formula & symmetry & functional & surface energy σ [J/m²] \\
\hline
(010) ThCo₂Ir₃ surface & Cmmm & ML-r²SCAN & 2.15 \\